Estimates, from a fitted model

Columns: ML-estimated highest optical mode frequency [cm⁻¹]; ML-estimated bulk modulus [GPa]; ML-estimated linear thermal expansion coefficient [10⁻⁶/K]
P4/nmm RbSnSb = 170 23.4 23
GdMnN$_3$ = 860 151 10
Rb2Fe3Se4O12 = 850 37.8 18
In$_{0.06}$Ga$_{0.94}$As = 270 72 6.3
Pmn2$_1$ CaB$_2$MoN$_4$ = 1500 132 7.2
ZnW$_6$O$_{13}$ = 820 213 5.3
K$_3$FeMoI$_4$Cl$_6$ = 350 15.2 29
P2$_1$2$_1$2$_1$ RbDy$_{0.06}$B$_{2.94}$O$_5$ = 1600 34.2 20
Tl2FeI4 = 180 13.9 24
Lu$_{0.5}$Ar$_{0.5}$ = 210 31.7 25
IrAg$_2$Cl$_6$ = 340 23.3 25
MnPS$_{1.7}$Se$_{1.3}$ = 570 33.0 12
Ag$_{1.99}$Cu$_{0.01}$Zn$_{0.97}$Fe$_{0.03}$SnS$_4$ = 350 56 6.0
ZrSnS = 300 110 11
Cd$_3$H$_2$SiTeO$_8$ = 1700 73 11
RbSb$_3$O$_5$ = 720 27.2 18
SbZn$_2$InO$_6$ = 710 174 8
P6$_3$/m As$_3$Ca$_5$BrO$_{12}$ = 900 83 14
AgAsOF4 = 880 28.0 23
Ba$_2$MnSO$_6$ = 1000 91 14
Br$_2$O$_5$ (bromine(V) oxide) (P2$_1$/c) = 910 17.1 44
Sr$_3$In$_{1.5}$Co$_{0.5}$O$_6$ = 610 122 12
Yb$_{0.5}$Er$_{0.5}$Fe$_2$O$_4$ = 700 138 6.8
Ba$_2$MgPbO$_6$ = 650 116 12
SbSe = 200 39.8 18
Ag$_3$Bi$_5$Rb$_2$O$_{10}$ = 590 34.0 16
NaTi(SO$_3$)$_2$ = 1100 36.4 19
Al$_3$SbAs$_2$ = 370 69 4.3
NaAlS$_2$ = 480 34.1 18
P6$_3$/mmc Ba$_{0.9}$Sr$_{0.1}$VS$_3$ = 400 49.4 19
CaBr$_2$CO$_8$ = 1200 30.8 32
SrGd$_{1.4}$Eu$_{0.6}$ZnO$_5$ = 660 124 10